Machine-learning estimates, not calculations

baddeleyite (O2Zr), P incorporated on the Zr sublattice adjacent to P incorporated on the O sublattice
functional: estimated HSE06
binding energy for (P_O-P_Zr)^{0} formed from P_O^{-1} + P_Zr^{+1} (energy released on pairing): 2.04 eV

alpha-Al2O3, W incorporated on the Al sublattice adjacent to Ti incorporated on the Al sublattice
functional: surrogate HSE06
binding energy for (Ti_Al-W_Al)^{+3} formed from Ti_Al^{+1} + W_Al^{+2} (energy released on pairing): -0.78 eV